Neural-network predictions for materials that may not exist:

PdP2 [#15], P-site C (CP); ML-r²SCAN with HSE06 band edges (remark: further charges may be stable); transition level ε(−1/0) measured from the VBM 0.09 eV
NaLi5F6 [#12], at 300 K; ML-r2SCAN; isotopically pure lattice thermal conductivity 4.0 W/m·K
Ga dissolved in Cu at 500 K; ML-r2SCAN; grain boundary segregation free energy -0.23 eV
Cu7Se4 [#215]; ML-r2SCAN; ΔE_f -0.11 eV/atom
amorphous Zr67Ni22Cu6W5; ML-r2SCAN (remark: a learned potential made the glass); formation energy relative to the pure elements -0.08 eV/atom
Ni$_{2}$SnO$_{4}$ [No. 91], holmium atom occupying a nickel lattice site; ML-HSE06 (remark: further charges may be stable; 4f levels left out); transition level ε(0/+1) measured from the VBM 3.14 eV
Ra2CeHfAs4 [C2/c]; ML-r²SCAN+rVV10; electron effective mass 7.6 m_e
W(110)–GaSe monolayer interface; ML-r²SCAN+rVV10; work per unit area to rigidly separate the interface 1.78 J/m²